Crystal & Space group & System & Method & Heat of solution from its element [eV] \\
\hline
yttrium & P6$_3$/mmc, No. 194 & dilute solid solution of silicon & ML-r2SCAN & -1.1 \\
face-centered cubic silver & - & dilute solid solution of sulfur & ML-r2SCAN & 0.4 \\
alpha-strontium & - & dilute solid solution of palladium & ML-r2SCAN & -0.5 \\
hafnium & P6$_3$/mmc, No. 194 & dilute solid solution of tin & ML-r2SCAN & -0.8 \\
tantalum & Im$\bar{3}$m, No. 229 & dilute solid solution of manganese & ML-r2SCAN & 0.3 \\
Ba & Im-3m & dilute Nb solute & ML-r2SCAN & 1.8 \\
bct indium & - & dilute solid solution of yttrium & ML-r2SCAN & -1.5 \\
Cu & Fm-3m & dilute Te solute & ML-r2SCAN & 1.3 \\
ruthenium & I$\bar{4}$3m, No. 217 & dilute solid solution of zinc & ML-r2SCAN & 0.3 \\